A fitted model's guesses (not calculations)

amorphous Ge24Sb17Ca59 by ML-r2SCAN+rVV10 (remark: a learned potential made the glass) -> Young's modulus (Y) 38.5 GPa